Machine-learning estimates for materials that may not exist (not simulated directly)

- Na(110) on top of Mo2N(001) (anti-anatase type): ML-r2SCAN+rVV10 (remark: this method failed a lab check) work of separation 1.20 J/m²
- CoAl(110) on top of WO3(010) (monoclinic tungsten trioxide type): ML-r2SCAN+rVV10 (remark: this method failed a lab check) work of separation 1.01 J/m²
- Pt(111) on top of B-terminated NbB2(0001) (aluminium diboride type): ML-r2SCAN+rVV10 (remark: this method failed a lab check) work of separation 3.93 J/m²
- Fe(110) on top of VC(001) (rock salt type): ML-r2SCAN+rVV10 (remark: this method failed a lab check) work of separation 3.55 J/m²
- Ca(111) on top of Sc2Si2O7(111) (thortveitite type): ML-r2SCAN+rVV10 (remark: this method failed a lab check) work of separation 1.21 J/m²
- Cd(0001) on WC-ended W2C(110) (ζ-Fe2N structure): ML-r2SCAN+rVV10 (remark: this method failed a lab check) work of separation 2.13 J/m²
- Sr(111) on top of PtSi(011) (MnP type): ML-r2SCAN+rVV10 (remark: this method failed a lab check) work of separation 2.36 J/m²
- Os(0001) on top of TaSi2(10−11) (C40 type): ML-r2SCAN+rVV10 (remark: this method failed a lab check) work of separation 4.49 J/m²
- Cr(110) on top of Mo2N(101) (anti-anatase type): ML-r2SCAN+rVV10 (remark: this method failed a lab check) work of separation 4.11 J/m²
- Mo(110) on top of PdSi(011) (MnP type): ML-r2SCAN+rVV10 (remark: this method failed a lab check) work of separation 3.78 J/m²
- Cr(110) on top of LaScO3(100) (orthorhombic perovskite type): ML-r2SCAN+rVV10 (remark: this method failed a lab check) work of separation 2.07 J/m²
- Au(111) on top of Sn-terminated Ti2SnC(0001) (211 MAX type): ML-r2SCAN+rVV10 (remark: this method failed a lab check) work of separation 1.92 J/m²
- Ni(111) on Ti2N(111) (anti-rutile structure): ML-r2SCAN+rVV10 (remark: this method failed a lab check) work of separation 3.71 J/m²
- Sb(0001) on top of CaTiO3(100) (orthorhombic perovskite type): ML-r2SCAN+rVV10 (remark: this method failed a lab check) work of separation 0.34 J/m²
- Au(111) on top of TiB(210) (FeB type): ML-r2SCAN+rVV10 (remark: this method failed a lab check) work of separation 3.13 J/m²
- Ti(0001) on TiN(110) (rock salt structure): ML-r2SCAN+rVV10 (remark: this method failed a lab check) work of separation 4.57 J/m²
- Al(111) on LaScO3(100) (orthorhombic perovskite structure): ML-r2SCAN+rVV10 (remark: this method failed a lab check) work of separation 1.28 J/m²
- RuAl(110) on Li3PO4(010) (lithiophosphate structure): ML-r2SCAN+rVV10 (remark: this method failed a lab check) work of separation 0.64 J/m²
- Cr(110) on top of ThO2(110) (fluorite type): ML-r2SCAN+rVV10 (remark: this method failed a lab check) work of separation 1.54 J/m²
- Mo(110) on top of Sn-terminated Zr2SnC(0001) (211 MAX type): ML-r2SCAN+rVV10 (remark: this method failed a lab check) work of separation 3.55 J/m²
- Sn(100) on top of Ti-terminated Ti2SC(0001) (211 MAX type): ML-r2SCAN+rVV10 (remark: this method failed a lab check) work of separation 3.34 J/m²
- Pt(111) on Nb2C(01−11) (anti-CdI2 structure): ML-r2SCAN+rVV10 (remark: this method failed a lab check) work of separation 4.64 J/m²
- Y(0001) on top of WO3(010) (monoclinic tungsten trioxide type): ML-r2SCAN+rVV10 (remark: this method failed a lab check) work of separation 4.15 J/m²
- Sc(0001) on MoN(0001) (δ-MoN structure): ML-r2SCAN+rVV10 (remark: this method failed a lab check) work of separation 5.30 J/m²